Values estimated by a neural network for possibly hypothetical materials.

a-InO$_{1.29}$N$_{0.14}$ gate dielectric on 4H-SiC; ML-r2SCAN with hybrid band edges (remark: a learned potential made the glass; this method failed a lab check); electron barrier: -1.85 eV
orthorhombic SnAl$_{3}$(0 0 1) surface (Cmcm); ML-RPBE; adsorption energy of H by RPBE: 0.21 eV
monoclinic Ag$_{5}$Ga$_{2}$Al$_{2}$ (C2/m), migration of the aluminum vacancy, path: the easiest; ML-r2SCAN on a learned potential's paths; migration barrier: 0.75 eV
hexagonal ScNi$_{2}$(11$\bar{2}$8) surface (P6$_{3}$/mmc); ML-RPBE; adsorption energy of H by RPBE: -0.74 eV
glassy Ta–Al–O–N (20 at.% Ta, 17.8 at.% Al, 33 at.% O and 29.2 at.% N); ML-r2SCAN+rVV10 (remark: a learned potential made the glass); Young's modulus: 155 GPa
orthorhombic Ta$_{3}$SiC (Cmcm); ML-r2SCAN; mean linear thermal expansion at 300 K: 5.9 ppm/K
Zn3O(SO4)2 (Cmcm), interstitial S; ML-DD-RSH-CAM (remark: further charges may be stable); transition level above valence band (+1/0): 4.98 eV
BAlI6 (Fm-3m), (111) surface; ML-r2SCAN; ionization energy: 6.22 eV
orthorhombic Ti$_{24}$Mn$_{5}$Cu$_{3}$AgIr$_{15}$ (Pmmm); ML-r2SCAN; plasma frequency: 2.81 eV
orthorhombic TiPt$_{6}$Al$_{6}$(0 3 1) surface (Immm); ML-r2SCAN; work function: 4.61 eV
monoclinic AlCo$_{3}$O$_{6}$(0 1 0) surface (C2/m), from the bulk band edges; ML-HSE06; ionization energy: 7.64 eV
orthorhombic Mg$_{2}$Y(0 1 2) surface (Pnma); ML-PBEsol; surface energy: 0.96 J/m²